compound, space group, functional, estimated gap slope with log volume [eV]
Ga7AlP8, No. 216, ML-r2SCAN+rVV10, 1.34
K2SeSN4O4F10, Cmm2, ML-r2SCAN+rVV10, 0.18